Estimates, from a fitted model

# ML-estimated refractive index
Cs3Li3Al2F12: 1.41
NH₄HgBr₃: 1.90
Cs₂SnI₅.₈Br₀.₂: 2.06
LaScS3: 2.74
Tl2Ba2(SeO4)3: 1.78
Nd₀.₈₅Sr₀.₁₅CoO₂: 2.36
KCs₂LaF₆: 1.44
H4Zn5N3Cl5: 1.73
Sr3Fe2Si3O12: 1.85
MgH₄Br₂O₈: 1.64
NaFeH2CO5: 1.74
CrI₁.₅Br₁.₅: 2.62
YScSe₂O₇: 1.87
Sr₃TiO₄F₂: 1.91
Rb2SiCl6: 1.63
Tb₆MoRh₂Se₃O₁₂: 2.53
Ag6S2BrO8F: 1.85
CaN2Cl4F8: 1.50
KSON (Pbcm): 1.62
YbH12N3O15: 1.52
Cs₃Cr₃ZnCl₁₄: 1.76